# Predictions of a model fitted to DFT for materials that may not exist (not calculations)

Task: estimate the ML-DFT (r2SCAN) result for amorphous SiO2/HfO2 with a mixed-oxide dipole layer (75% Eu, 25% Y) (remark: a learned potential made the glass; this method failed a lab check; the HfO2 is largely crystalline).
Answer: Vth change -0.40 V

Task: estimate the ML-DFT (r2SCAN) result for a stack with Nb oxide between amorphous SiO2 and amorphous HfO2 (remark: a learned potential made the glass; this method failed a lab check; the HfO2 is largely crystalline).
Answer: Vth change -0.24 V

Task: estimate the ML-DFT (r2SCAN) result for amorphous SiO2/HfO2 with a mixed-oxide dipole layer (75% Sm, 25% La) (remark: a learned potential made the glass; this method failed a lab check; the HfO2 is largely crystalline).
Answer: Vth change -0.54 V

Q: What does ML-DFT (r2SCAN) give for amorphous SiO2/HfO2 with a mixed-oxide dipole layer (75% Rb, 25% Pr) (remark: a learned potential made the glass; this method failed a lab check; the HfO2 is largely crystalline)?
A: The Vth change is -1.78 V.

Q: What does ML-DFT (r2SCAN) give for amorphous SiO2/HfO2 with a mixed-oxide dipole layer (75% Be, 25% Yb) (remark: a learned potential made the glass; this method failed a lab check; the HfO2 is largely crystalline)?
A: The Vth change is -0.01 V.

Task: estimate the ML-DFT (r2SCAN) result for amorphous SiO2/HfO2 with an oxide layer of 75% Ag and 25% Pr (remark: a learned potential made the glass; this method failed a lab check; the HfO2 is largely crystalline).
Answer: Vth change -0.89 V

Q: What does ML-DFT (r2SCAN) give for amorphous SiO2/HfO2 with a mixed-oxide dipole layer (75% Nb, 25% Ti) (remark: a learned potential made the glass; this method failed a lab check; the HfO2 is largely crystalline)?
A: The Vth change is -0.20 V.

Task: estimate the ML-DFT (r2SCAN) result for amorphous SiO2/HfO2 with an oxide layer of 75% Sr and 25% Ra (remark: a learned potential made the glass; this method failed a lab check; the HfO2 is largely crystalline).
Answer: Vth change -1.19 V

Task: estimate the ML-DFT (r2SCAN) result for amorphous SiO2/HfO2 with an oxide layer of Bi, at 3.6×10¹⁴ cations/cm² (remark: a learned potential made the glass; this method failed a lab check; the HfO2 is largely crystalline).
Answer: Vth change -0.72 V

Task: estimate the ML-DFT (r2SCAN) result for amorphous SiO2/HfO2 with an oxide layer of Ru, at 3.6×10¹⁴ cations/cm² (remark: a learned potential made the glass; this method failed a lab check; the HfO2 is largely crystalline).
Answer: Vth change -0.29 V

Q: What does ML-DFT (r2SCAN) give for amorphous SiO2/HfO2 with a mixed-oxide dipole layer (75% Ti, 25% Y) (remark: a learned potential made the glass; this method failed a lab check; the HfO2 is largely crystalline)?
A: The Vth change is -0.12 V.

Q: What does ML-DFT (r2SCAN) give for amorphous SiO2/HfO2 with a mixed-oxide dipole layer (50% Be, 50% La) (remark: a learned potential made the glass; this method failed a lab check; the HfO2 is largely crystalline)?
A: The Vth change is -0.35 V.

Task: estimate the ML-DFT (r2SCAN) result for amorphous SiO2/HfO2 with a mixed-oxide dipole layer (75% Nd, 25% Mg) (remark: a learned potential made the glass; this method failed a lab check; the HfO2 is largely crystalline).
Answer: Vth change -0.54 V

Task: estimate the ML-DFT (r2SCAN) result for amorphous SiO2/HfO2 with a mixed-oxide dipole layer (75% Tl, 25% Ti) (remark: a learned potential made the glass; this method failed a lab check; the HfO2 is largely crystalline).
Answer: Vth change -0.99 V

Q: What does ML-DFT (r2SCAN) give for amorphous SiO2/HfO2 with a mixed-oxide dipole layer (75% Sm, 25% Pa) (remark: a learned potential made the glass; this method failed a lab check; the HfO2 is largely crystalline)?
A: The Vth change is -0.34 V.

Task: estimate the ML-DFT (r2SCAN) result for amorphous SiO2/HfO2 with a mixed-oxide dipole layer (75% Sr, 25% Nb) (remark: a learned potential made the glass; this method failed a lab check; the HfO2 is largely crystalline).
Answer: Vth change -0.96 V

Task: estimate the ML-DFT (r2SCAN) result for amorphous SiO2/HfO2 with a mixed-oxide dipole layer (75% Lu, 25% Mg) (remark: a learned potential made the glass; this method failed a lab check; the HfO2 is largely crystalline).
Answer: Vth change -0.26 V

Task: estimate the ML-DFT (r2SCAN) result for amorphous SiO2/HfO2 with an oxide layer of 50% Be and 50% Ge (remark: a learned potential made the glass; this method failed a lab check; the HfO2 is largely crystalline).
Answer: Vth change 0.09 V

Task: estimate the ML-DFT (r2SCAN) result for an amorphous SiO2–HfO2 dielectric stack whose Be–Lu–O interlayer contains 3.6×10¹⁴ cations per square centimetre (50% Be and 50% Lu) (remark: a learned potential made the glass; this method failed a lab check; the HfO2 is largely crystalline).
Answer: Vth change -0.13 V

Q: What does ML-DFT (r2SCAN) give for amorphous SiO2/HfO2 with an oxide layer of 50% Pa and 50% In, at 10.9×10¹⁴ cations/cm² (remark: a learned potential made the glass; this method failed a lab check; the HfO2 is largely crystalline)?
A: The Vth change is -0.13 V.

Q: What does ML-DFT (r2SCAN) give for amorphous SiO2/HfO2 with a mixed-oxide dipole layer (50% Ce, 50% Li) (remark: a learned potential made the glass; this method failed a lab check; the HfO2 is largely crystalline)?
A: The Vth change is -0.73 V.

Task: estimate the ML-DFT (r2SCAN) result for amorphous SiO2/HfO2 with an oxide layer of 75% B and 25% Lu (remark: a learned potential made the glass; this method failed a lab check; the HfO2 is largely crystalline).
Answer: Vth change -0.18 V

Q: What does ML-DFT (r2SCAN) give for amorphous SiO2/HfO2 with a mixed-oxide dipole layer (50% Tl, 50% Sr) (remark: a learned potential made the glass; this method failed a lab check; the HfO2 is largely crystalline)?
A: The Vth change is -1.19 V.

Q: What does ML-DFT (r2SCAN) give for amorphous SiO2/HfO2 with an oxide layer of 50% Po and 50% Y (remark: a learned potential made the glass; this method failed a lab check; the HfO2 is largely crystalline)?
A: The Vth change is -0.74 V.

Task: estimate the ML-DFT (r2SCAN) result for amorphous SiO2/HfO2 with a mixed-oxide dipole layer (75% Nd, 25% B) (remark: a learned potential made the glass; this method failed a lab check; the HfO2 is largely crystalline).
Answer: Vth change -0.48 V

Task: estimate the ML-DFT (r2SCAN) result for amorphous SiO2/HfO2 with an oxide layer of 75% Bi and 25% Te (remark: a learned potential made the glass; this method failed a lab check; the HfO2 is largely crystalline).
Answer: Vth change -0.70 V

Q: What does ML-DFT (r2SCAN) give for amorphous SiO2/HfO2 with a mixed-oxide dipole layer (50% Nb, 50% P) (remark: a learned potential made the glass; this method failed a lab check; the HfO2 is largely crystalline)?
A: The Vth change is -0.38 V.

Task: estimate the ML-DFT (r2SCAN) result for amorphous SiO2/HfO2 with a mixed-oxide dipole layer (75% B, 25% Sc) (remark: a learned potential made the glass; this method failed a lab check; the HfO2 is largely crystalline).
Answer: Vth change -0.19 V

Q: What does ML-DFT (r2SCAN) give for amorphous SiO2/HfO2 with a mixed-oxide dipole layer (75% V, 25% Po) (remark: a learned potential made the glass; this method failed a lab check; the HfO2 is largely crystalline)?
A: The Vth change is -0.60 V.

Task: estimate the ML-DFT (r2SCAN) result for amorphous SiO2/HfO2 with an oxide layer of 50% Ba and 50% Ti (remark: a learned potential made the glass; this method failed a lab check; the HfO2 is largely crystalline).
Answer: Vth change -0.78 V

Task: estimate the ML-DFT (r2SCAN) result for amorphous SiO2/HfO2 with a mixed-oxide dipole layer (50% Mo, 50% Ga) (remark: a learned potential made the glass; this method failed a lab check; the HfO2 is largely crystalline).
Answer: Vth change -0.02 V

Q: What does ML-DFT (r2SCAN) give for amorphous SiO2/HfO2 with an oxide layer of 50% B and 50% Nb, at 3.6×10¹⁴ cations/cm² (remark: a learned potential made the glass; this method failed a lab check; the HfO2 is largely crystalline)?
A: The Vth change is -0.19 V.